# Properties predicted by machine learning for possibly hypothetical materials

| formula | functional | remark | contact angle [degrees] |
|---|---|---|---|
| Pt3Sn(111) on Al-ended AlB2(10−14) (aluminium diboride structure) | ML-r²SCAN+rVV10 | this method failed a lab check | 24 |
| Ni(111)/NaCl(110) | ML-r²SCAN+rVV10 | this method failed a lab check | 138 |
| Mg(0001)/C54-structured TiSi2(111) | ML-r²SCAN+rVV10 | this method failed a lab check | 3 |
| CuPd(110)/MoSi2(001) | ML-r²SCAN+rVV10 | this method failed a lab check | 21 |
| Nb(110) on TiC(110) (rock salt structure) | ML-r²SCAN+rVV10 | this method failed a lab check | 3 |
| AgMg(110)/tungsten carbide-structured TaN(10−10) | ML-r²SCAN+rVV10 | this method failed a lab check | 58 |
| Cd(0001)/C54-structured TiSi2(001) | ML-r²SCAN+rVV10 | this method failed a lab check | 0 |
| Ca(001)/TiB(101) | ML-r²SCAN+rVV10 | this method failed a lab check | 0 |
| Co(0001)/TiSi(110) | ML-r²SCAN+rVV10 | this method failed a lab check | 67 |
| Ru(0001) on BaWO4(101) (scheelite structure) | ML-r²SCAN+rVV10 | this method failed a lab check | 144 |
| Bi(0001)/B-terminated MoB2(0001) | ML-r²SCAN+rVV10 | this method failed a lab check | 0 |
| Ni(111)/LaGaO3(120) | ML-r²SCAN+rVV10 | this method failed a lab check | 114 |
| Pd(111) on Ta2Si(112) (CuAl2 structure) | ML-r²SCAN+rVV10 | this method failed a lab check | 0 |
| Pd(001)/C54-structured TiSi2(111) | ML-r²SCAN+rVV10 | this method failed a lab check | 12 |
| Bi(0001) on Mo2N(101) (anti-anatase structure) | ML-r²SCAN+rVV10 | this method failed a lab check | 0 |
| Pd(001)/Ta-terminated Ta2N(0001) | ML-r²SCAN+rVV10 | this method failed a lab check | 0 |
| CuPd(110) on V2C(110) (ζ-Fe2N structure) | ML-r²SCAN+rVV10 | this method failed a lab check | 11 |
| Pt(111) on N-ended TaN(11−21) (ε-TaN structure) | ML-r²SCAN+rVV10 | this method failed a lab check | 52 |
| Bi(0001)/PdCoO2(01−12) | ML-r²SCAN+rVV10 | this method failed a lab check | 1 |
| Ni(111)/PtSi(011) | ML-r²SCAN+rVV10 | this method failed a lab check | 69 |
| Al3Sc(111)/Ta2Si(112) | ML-r²SCAN+rVV10 | this method failed a lab check | 5 |
| Pd(111)/TaC(001) | ML-r²SCAN+rVV10 | this method failed a lab check | 36 |
| Pt3Sn(111)/Ti5Si3(10−10) | ML-r²SCAN+rVV10 | this method failed a lab check | 0 |
| Os(0001)/rutile-structured SiO2(110) | ML-r²SCAN+rVV10 | this method failed a lab check | 131 |
| Ta(110)/Ta-terminated tungsten carbide-structured TaN(10−12) | ML-r²SCAN+rVV10 | this method failed a lab check | 63 |
| Pd(001)/CaO(110) | ML-r²SCAN+rVV10 | this method failed a lab check | 97 |
| Pb(001)/IrO2(110) | ML-r²SCAN+rVV10 | this method failed a lab check | 0 |
| Pb(111)/CaMoO4(112) | ML-r²SCAN+rVV10 | this method failed a lab check | 101 |
| Co(0001)/Ru-terminated RuSi(111) | ML-r²SCAN+rVV10 | this method failed a lab check | 63 |
| Na(110) on Ni2Si(210) (Co2Si structure) | ML-r²SCAN+rVV10 | this method failed a lab check | 0 |
| AgMg(110)/LaScO3(010) | ML-r²SCAN+rVV10 | this method failed a lab check | 55 |
| Ga(010)/V2C(110) | ML-r²SCAN+rVV10 | this method failed a lab check | 0 |